Machine-learning estimates for known or invented materials (not calculations).

According to ML-DFT-r2SCAN, the (11-1) surface plane of ScInHfSe4 (P21/m) has an ionisation energy of 5.26 eV.
At the ML-r2SCAN+rVV10 level, Sb2Se3(100) [Pnma] on top of LaRh(010) [Cmcm] (remark: this method failed a lab check) shows an interface separation energy of 1.73 J m⁻².
At the ML-DFT-HSE06 level, Sr2Cu2US5 (C2/m) shows an estimated band gap of 1.80 eV.
According to ML-r2SCAN+rVV10 with HSE06 band edges, CuAlS2(110) [I-42d] on KHgF3(110) [Pm-3m] has a barrier height for holes going from the film to the substrate of 1.15 eV.
At the ML-DFT-r2SCAN level, Cr and Zn on each other's sites in CrRh4Zn3 (Pmmm) (charge: 0) shows a defect formation energy E_form of a closely spaced antisite pair of 0.24 eV.
According to ML-r2SCAN+rVV10, amorphous aluminum yttrium oxide (Al0.57Y0.43O1.5) (remark: a learned potential made the glass) has a modulus of elasticity of 124 GPa.
According to ML-DFT-r2SCAN, Mg4Zr3Sc6Nb3Sn4B2 (I4/mmm) has a plasma energy of 2.06 eV.
At the ML-DFT-r2SCAN level, TiZnB3 (Cmcm) shows an estimated band gap of 0.00 eV.